Surrogate-model predictions

cubic RbBr (100)/tetragonal Cu2ZnGeS4 (001) interface; estimated r2SCAN+rVV10; work of separation: 0.32 J m-2
Pm-3m LiTl(100) on Cmcm CaAg(010); estimated r2SCAN+rVV10; work of separation: 1.21 J m-2
rhombohedral Ni3Se2 (10-11)/cubic ScSb (100) interface; estimated r2SCAN+rVV10; work of separation: 1.37 J m-2
cubic TiN (100)/half-Heusler LiZnP (110) interface; estimated r2SCAN+rVV10 (remark: this method failed a lab check: work of separation); work of separation: 0.94 J m-2
F-43m ZnS(111)A on Fm-3m CeO2(111); estimated r2SCAN+rVV10; work of separation: 1.02 J m-2
cubic NiAl (110)/cubic Sc4C3 (110) interface; estimated r2SCAN+rVV10 (remark: this method failed a lab check: work of separation); work of separation: 1.79 J m-2
tetragonal Nb21S8 (110)/orthorhombic Hf3AlN (001) interface; estimated r2SCAN+rVV10; work of separation: 4.39 J m-2
tetragonal Ta3B2 (100)/hexagonal NbN (10-10) interface; estimated r2SCAN+rVV10; work of separation: 3.68 J m-2
P21/m HfSe3(001) on R-3m AgScO2(01-12); estimated r2SCAN+rVV10; work of separation: 0.4 J m-2
orthorhombic Pd3S (110)/rhombohedral LaCuO3 (10-14) interface; estimated r2SCAN+rVV10; work of separation: 1.61 J m-2
bcc Ta (100)/hexagonal Nb4AlC3 (0001) interface; estimated r2SCAN+rVV10; work of separation: 4.21 J m-2
trigonal Li2CeN2 (0001)/orthorhombic CaTiO3 (100) interface; estimated r2SCAN+rVV10; work of separation: 0.97 J m-2